Machine-learning estimates, not calculations

{"compound": "Cmcm YSi(001) on I4/mmm Bi2O2Se(112)", "method": "ML-estimated r²SCAN+rVV10", "remark": "this method failed a lab check: work of separation", "work of separation per unit area [J/m²]": 2.02}
{"compound": "Fm-3m Al(111)/Cmcm ZrGe2(010)", "method": "ML-estimated r²SCAN+rVV10", "work of separation per unit area [J/m²]": 2.31}
{"compound": "P4/mbm Mo3B2(201)/P6/mmm BaAg5(10-10)", "method": "ML-estimated r²SCAN+rVV10", "work of separation per unit area [J/m²]": 2.4}
{"compound": "CuZn(110) coating on delafossite-structured PdCoO2(01−12)", "method": "ML-estimated r²SCAN+rVV10", "remark": "this method has passed no lab check, and failed one on pairs that react", "interface separation energy [J/m²]": 2.24}
{"compound": "P63/mcm Hf5Al3N(10-11)/Ibam Ti6Ge5(011)", "method": "ML-estimated r²SCAN+rVV10", "work of separation per unit area [J/m²]": 3.82}
{"compound": "P63/mmc ScTe(10-10) on Fm-3m Co2FeSi(111)", "method": "ML-estimated r²SCAN+rVV10", "work of separation per unit area [J/m²]": 2.12}
{"compound": "Pm-3m YZn(110) on Cmc21 Si2N2O(100)", "method": "ML-estimated r²SCAN+rVV10", "remark": "this method failed a lab check: work of separation", "work of separation per unit area [J/m²]": 3.32}
{"compound": "Pm-3m TiTc(100)/Pm-3m TbHg(111)", "method": "ML-estimated r²SCAN+rVV10", "work of separation per unit area [J/m²]": 3.44}
{"compound": "Ga(010) coating on W5Si3-structured Mo5Si3(101)", "method": "ML-estimated r²SCAN+rVV10", "remark": "this method has passed no lab check, and failed one on pairs that react", "interface separation energy [J/m²]": 2.98}
{"compound": "I-42m Ag2BaGeS4(100)/Pmn21 Cu2MgSiSe4(010)", "method": "ML-estimated r²SCAN+rVV10", "work of separation per unit area [J/m²]": 0.44}
{"compound": "Pnma Sr2Si(100)/R-3c Ga2O3(01-12)", "method": "ML-estimated r²SCAN+rVV10", "work of separation per unit area [J/m²]": 1.82}
{"compound": "Fm-3m HoS(100) on P4/mmm NbRu(111)", "method": "ML-estimated r²SCAN+rVV10", "work of separation per unit area [J/m²]": 2.64}
{"compound": "Im-3m Nb(110)/Fm-3m Ca(110)", "method": "ML-estimated r²SCAN+rVV10", "work of separation per unit area [J/m²]": 1.75}
{"compound": "Fm-3m ScB12(110) on Pm-3m Sc3InN(110)", "method": "ML-estimated r²SCAN+rVV10", "work of separation per unit area [J/m²]": 3.54}
{"compound": "R3m MoS2(0001) on F-43m CdS(111)A", "method": "ML-estimated r²SCAN+rVV10", "work of separation per unit area [J/m²]": 0.34}
{"compound": "Fd-3m ScNi2(110)/Pm-3m Ti3AlN(100)", "method": "ML-estimated r²SCAN+rVV10", "work of separation per unit area [J/m²]": 3.8}